# Surrogate-model predictions for known or invented materials (not first-principles results)

Within ML-r2SCAN+rVV10, N1 Sb1 Th1 (space group C2/m) is found to have a density ρ of 8.99 g/cm³.
Si4 Te5 Th5 Y10 (space group Cmmm) was studied in ML-r2SCAN, where its density ρ equals 6.79 g/cm³.
NbCrSeN (space group P-6m2) was studied in ML-r2SCAN, where its density ρ equals 7.08 g/cm³.
Within ML-r2SCAN+rVV10, C10H10MnCl2Si2 (space group P21/c) is found to have a density ρ of 1.77 g/cm³.
Within ML-r2SCAN, Ba4Hf2In2O11 (space group Pm) is found to have a density ρ of 7.40 g/cm³.
Within ML-r2SCAN+rVV10, As6 H3 I1 N2 O5 (space group P21/m) is found to have a density ρ of 3.95 g/cm³.
Within ML-r2SCAN, Ga9 In3 O14 Y3 (space group Cmm2) is found to have a density ρ of 5.46 g/cm³.
SrBi2B4O10 (space group C2/c) was studied in ML-HSE06+D3, where its density ρ equals 5.92 g/cm³.
Within ML-r2SCAN+rVV10, Cs7 In1 Te4 (space group R-3m) is found to have a density ρ of 4.03 g/cm³.
Mg2 O8 W3 (space group P63mc) was studied in ML-r2SCAN+U, where its density ρ equals 8.28 g/cm³.
TlPbCl3 (thallium lead trichloride) (space group Cmc21) was studied in ML-HSE06+D3, where its density ρ equals 5.74 g/cm³.
Within ML-r2SCAN, Ba1 Cs1 I3 (space group Pnma) is found to have a density ρ of 4.07 g/cm³.